Estimated by a model fitted to DFT

{"compound": "rhombohedral LiPb(101̄1) on cubic VN(100)", "method": "estimated r2SCAN+rVV10", "work of separation [J/m²]": 1.18}
{"compound": "Au(111)/Al-ended γ-LiAlO2-structured LiAlO₂(101) interface", "method": "estimated r2SCAN+rVV10", "remark": "this method failed a lab check: a work of adhesion's change between two substrates", "work of separation [J/m²]": 0.82}
{"compound": "orthorhombic PtSi(011) on orthorhombic ZrGe(010)", "method": "estimated r2SCAN+rVV10", "work of separation [J/m²]": 2.69}
{"compound": "Pd(001)/Al-ended 211 MAX-structured Ti₂AlC(0001) interface", "method": "estimated r2SCAN+rVV10", "remark": "this method has passed no lab check, and failed one on pairs that react", "work of separation [J/m²]": 5.14}
{"compound": "Pnma Pt3Ge2(100) on Cmcm Nb2B3(010)", "method": "estimated r2SCAN+rVV10", "work of separation [J/m²]": 4.48}
{"compound": "Pm-3m HoHg(100) on C2/c MgGeO3(110)", "method": "estimated r2SCAN+rVV10", "remark": "this method failed a lab check: work of separation", "work of separation [J/m²]": 2.37}
{"compound": "tetragonal V₃S(110) on tetragonal NbP(001)", "method": "estimated r2SCAN+rVV10", "work of separation [J/m²]": 3.81}
{"compound": "cubic AcH₂(111) on rhombohedral Sb₂Te₂Se(0001)", "method": "estimated r2SCAN+rVV10", "remark": "this method failed a lab check: work of separation", "work of separation [J/m²]": 1.12}
{"compound": "Hf(0001)/TiO₂(100) (rutile type) interface", "method": "estimated r2SCAN+rVV10", "remark": "this method failed a lab check: a work of adhesion's change between two substrates", "work of separation [J/m²]": 2.76}
{"compound": "P63/mmc C(0001) on P-62m CaAgAs(0001)", "method": "estimated r2SCAN+rVV10", "remark": "this method failed a lab check: work of separation", "work of separation [J/m²]": 0.32}
{"compound": "tetragonal ZrS(001) on cubic ScPt₃(100)", "method": "estimated r2SCAN+rVV10", "work of separation [J/m²]": 1.96}
{"compound": "P63/mmc TiSe(10-10) on P21/c Pt5Se4(001)", "method": "estimated r2SCAN+rVV10", "work of separation [J/m²]": 0.85}